This document contains no calculations or measurements, only machine-learned estimates of what each named method would give. Some random noise has been added.

At the ML-estimated r2SCAN level, the segregation energy (minimum dopant energy over interface sites minus its energy within the semiconductor) for the Cr3Ge/SiGe(001) interface with Be on a host lattice site (remark: an idealized interface) is -1.03 eV.
If ML-estimated HSE06 is used for a pair of adjacent defects in germanium comprising Ta on the Ge sublattice and Fe at a site normally held by Ge, the resulting binding energy (neutral pair relative to its separate neutral parts, positive if bound) is 2.2 eV.
The ML-estimated r2SCAN functional places the relaxed film-substrate work of separation for an overlayer of Nb(110) on Ti2N(111) (anti-rutile structure) with 3.1e14 Zr atoms per square centimetre at the buried interface (remark: not checked against measurements) at 2.6 J/m2.
Going by ML-estimated r2SCAN, the segregation energy (negative when the best interface site is more stable than a site inside the semiconductor) for a substitutional Be atom located at the Ge(110)/ZrSi2 boundary (remark: an idealized interface) should be -0.7 eV.
Using ML-estimated r2SCAN, we find that the relaxed work of separation (cost per unit area of detaching the film, with the impurity on the more favourable face) for the W(110)/rock salt-type HfC(001) interface with 10.5 C atoms per square nanometre (remark: not checked against measurements) is 2.5 J/m².
In the case of the complex formed when an interstitial Cl atom joins the vacancy-centred Bi2V cluster in silicon (remark: all defects neutral), the interstitial-to-cluster binding energy from ML-estimated HSE06 is about 3.2 eV.
The value we adopt for the ML-estimated HSE06 pair binding energy (neutral charge states, negative if unbound) of silicon containing Al on the Si sublattice and Ta on a host lattice site as nearest neighbours is 0.5 eV.
In the case of Bi substituting for Ge at the Ge(001) face beneath a layer of Ag3Sn (remark: an idealized interface), the dopant segregation energy from ML-estimated r2SCAN is about -1.7 eV.
Question: For one F atom in an interstitial position at the boundary between Si(111) and a film of PdTe (relaxed from COD 1538227) (remark: an idealized interface), what is the best-site segregation energy in ML-estimated r2SCAN? Answer: -1.14 eV.
In this work, the dopant segregation energy for the ScNiGa2/Si(001) interface with one Ga atom in place of a host Si atom (remark: an idealized interface) at the ML-estimated r2SCAN level is -1.24 eV.
Using ML-estimated HSE06, we find that the pairwise binding energy for a pair of adjacent defects in InGaZnO4 (P2/m) comprising the S interstitial and an extra N atom between lattice sites (remark: all defects neutral) is 3.27 eV.
At the ML-estimated HSE06 level, the defect-pair binding energy (all species neutral, positive for attraction) for S occupying one O site and substitutional Cl on the O site side by side in wurtzite BeO is -0.3 eV.
The ML-estimated r2SCAN prediction for the film-substrate work of separation (including relaxation, with the impurity remaining on the surface where it is more stable) of the Ru(0001)/anti-CdI2-type Ta2C(01-12) interface after the addition of O at an areal density of 12.1 nm^-2 (remark: not checked against measurements) is 0.8 J/m².
For the nearest-neighbour pair of the Y_Ga substitutional defect and the In-on-Ga substitution in wurtzite GaN, ML-estimated HSE06 gives the binding energy (neutral pair relative to its separate neutral parts, positive if bound) as 0.51 eV.
ML-estimated HSE06 puts the binding energy (cost of moving the two defects far apart, all species neutral) for a defect pair in zinc-blende ZnSe with a single Ga atom replacing Zn next to the V_Se defect at 1.6 eV.
